{"formula": "Li(C4H4N2)(NO2)", "sg": "No. 14", "xc": "ML-r2SCAN+rVV10", "hole effective mass mh* [m_0]": 7.3}
{"formula": "CaIn2S4", "sg": "Cccm", "xc": "ML-HSE", "predicted band gap [eV]": 3.17}
{"formula": "film of Al3Ga on a-Al2O3, interfacial oxygen 2 nm⁻²", "xc": "ML-r²SCAN", "remark": "a learned potential made the glass; this method failed a lab check", "gate electrode EWF [eV]": 3.66}
{"formula": "SPt2Sn2(001) surface", "sg": "No. 14", "xc": "ML-r²SCAN", "surface formation energy [J/m^2]": 0.69}
{"formula": "Zr3AgN", "sg": "Cmcm", "xc": "ML-r²SCAN", "intrinsic resistivity at 300 K [μΩ cm]": 57}
{"formula": "ReSi/AlN(000-1) Schottky junction", "xc": "ML-r2SCAN with HSE06 band edges", "remark": "this method failed a lab check", "n-type SBH [eV]": 1.81}
{"formula": "Ta6WMo", "sg": "No. 139", "xc": "ML-r²SCAN", "intrinsic resistivity at 300 K [μΩ cm]": 12.1}
{"formula": "K2Pt(SeH)6", "sg": "No. 17", "xc": "ML-r²SCAN", "conduction-band effective mass [m_0]": 0.73}
{"formula": "interface of GaAsP (P fraction 0.125) with Ge, (001) orientation, at the in-plane lattice constant of GaAs", "xc": "ML-HSE06 + SOC", "remark": "this method failed a lab check", "barrier height for holes going from GaAs0.875P0.125 to Ge [eV]": -0.61}
{"formula": "MnPdCu4", "sg": "No. 216", "xc": "ML-r²SCAN", "predicted band gap [eV]": 0.00}
{"formula": "Y2W2Si2C(100) surface", "sg": "No. 12", "xc": "ML-r²SCAN", "electron work function [eV]": 3.51}
{"formula": "In2O3-Lu2O3-Al2O3 glass (molar ratio 64:20:16)", "xc": "ML-r2SCAN+rVV10", "remark": "a learned potential made the glass", "Young's modulus of elasticity [GPa]": 112}
{"formula": "Ag2GaPdF7", "sg": "No. 2", "xc": "ML-r2SCAN+U and HSE06", "high-frequency dielectric constant": 2.78}
{"formula": "Fe15Ir4Ru5Au8", "sg": "No. 55", "xc": "ML-r²SCAN", "formation energy per atom [eV atom⁻¹]": 0.00}
{"formula": "Si0.8Mg0.2O0.62N0.79 glass", "xc": "ML-r2SCAN+rVV10", "remark": "a learned potential made the glass", "formation energy [eV atom⁻¹]": -1.86}
{"formula": "strontium tetrafluoroborate (Sr(BF4)2)", "sg": "No. 12", "case": "missing boron atom", "xc": "ML-r2SCAN with HSE06 band edges", "remark": "further charges may be stable", "(0/+) CTL above the VBM [eV]": 2.47}